Estimates for ideal, clean interfaces

Compound & Theory & Remark & Result \\
\hline
interface between Y(0001) and ZrSiO$_{4}$(101) & estimated r2SCAN+rVV10 & this method failed a lab check: a work of adhesion's change between two substrates & separation work 2.2 J/m2 \\
orthorhombic ZrPtGe(001) on a cubic AlP(111)A substrate & estimated r2SCAN+rVV10 & this method failed a lab check: work of separation & ideal work of separation (W$_{sep}$) 2.59 J/m2 \\
rhombohedral Bi$_{3}$Se$_{4}$(0001) on an orthorhombic Nb$_{3}$B$_{4}$(101) substrate & estimated r2SCAN+rVV10 & - & ideal work of separation (W$_{sep}$) 2.43 J/m2 \\
P63/mmc CuS(0001) on P63/mcm Ti5Si3(0001) & estimated r2SCAN+rVV10 & - & ideal work of separation (W$_{sep}$) 4.05 J/m2 \\
cubic FeRh(111) on a cubic La(111) substrate & estimated r2SCAN+rVV10 & - & ideal work of separation (W$_{sep}$) 3.22 J/m2 \\
orthorhombic Sr$_{3}$SiO(010) on a SiO$_{2}$(100) [P4$_{1}$2$_{1}$2] substrate & estimated r2SCAN+rVV10 & - & ideal work of separation (W$_{sep}$) 2.42 J/m2 \\
interface between Ru(0001) and Mo$_{2}$C(111) & estimated r2SCAN+rVV10 & this method has passed no lab check, and failed one on pairs that react & separation work 4.28 J/m2 \\
cubic HfC(100) on a cubic La$_{2}$Sn$_{2}$O$_{7}$(100) substrate & estimated r2SCAN+rVV10 & this method failed a lab check: work of separation & ideal work of separation (W$_{sep}$) 1.82 J/m2 \\